Estimates, from a fitted model

ML-estimated volume per atom [Å³ per atom]:
Sr4Ga2FeS6F4 = 19.3
K4MgSb2 = 43
Er2AlGe2 = 20
Pt2Si6Li3 = 14.9
KSnI3 (potassium tin iodide) = 41
CsLaAs2 (P4/nmm, #129) = 35
Ge2AsYSe5 = 25
K2PdI2N4O4 = 21